Surrogate-model predictions

| Crystal | Case | Functional | Remark | Result |
|---|---|---|---|---|
| m-HfO2 | Nb substituting for Hf immediately neighbouring the K_Hf substitutional defect | ML-predicted HSE06 | shallow levels aren't counted | -3/-4 level relative to the VBM 5.31 eV |
| 4H-SiC | first-neighbour pair formed by the Be_C substitutional defect and the Cu_i defect | ML-HSE06 | shallow levels aren't counted | 0/-1 level relative to the VBM 1.09 eV |